README: all listed values are machine-learned estimates of what the stated method would give and should not be cited as calculations or measurements. Some random noise has been added.

If estimated r2SCAN is used for Tl(0001) in contact with B-ended aluminium diboride-type TaB2(0001) across an interface containing 3/4 ML of F (remark: not checked against measurements), the resulting relaxed work of adhesion is 0.3 J/m².
According to estimated r2SCAN, the work of separation (relaxed separated slabs minus the joined interface, per unit area, with the impurity on its preferred side) for Cr(110) in contact with TaN-ended ε-TaN-type TaN(11-21) across an interface containing F at a coverage of 0.17 ML (remark: not checked against measurements) equals 2.68 J/m2.
In this work, the pair binding energy for Ge (Fd-3m) containing the C_i defect and the H-on-Ge substitution as nearest neighbours (remark: all defects neutral) at the estimated HSE06 level is 3.1 eV.
The table lists the estimated HSE06 attachment energy (one extra neutral interstitial joining a neutral cluster, positive if bound) for the complex formed when the B_i defect joins a complex of one vacancy and one Ge on adjoining lattice sites in Si (Fd-3m) as about 7.0 eV.
For a system consisting of N substituting for C paired with a single Cu interstitial at nearest-neighbour distance in 4H-SiC, the estimated HSE06 neutral complex binding energy is 0.77 eV.
Applied to substitutional Ga on the Si site in the interfacial region of Pt (fcc)/Si(111) (remark: an idealized interface), estimated r2SCAN gives the energy of segregation (dopant at the optimal interface site minus dopant in the semiconductor) as -1.3 eV.
The estimated HSE06 functional places the neutral-pair binding energy (positive when the pair is more stable than its separate neutral parts) for the first-neighbour pair formed by an extra H atom between lattice sites and substitutional Nb on the Ge site in SiGe, ordered as zinc blende (the real alloy is random) at 1.60 eV.
Modelling Al on the Ge sublattice in the interfacial region of Pd2Si (Fe2P type)/Ge(111) (remark: an idealized interface) with estimated r2SCAN, one finds that the bulk-to-interface segregation energy is -1.0 eV.
The interfacial work of separation for the Au(111)/rock salt-type TiN(110) stack with Cr at 0.45 monolayer coverage between the layers (remark: not checked against measurements), according to estimated r2SCAN, is 2.97 J/m².
Note that the estimated r2SCAN+rVV10 work of separation after relaxation for an overlayer of Pb(111) on Si-ended caesium chloride-type RuSi(111) with 4.9e14 atoms/cm² of C at the buried interface (remark: this method has passed no lab check, and failed one on pairs that react) is about 1.2 J/m².
Within the estimated r2SCAN approximation, the interface segregation energy (lowest-energy interface site minus semiconductor bulk site) for the VGe2/Si(110) heterointerface hosting an interstitial Sc atom (remark: an idealized interface) takes the value -2.4 eV.
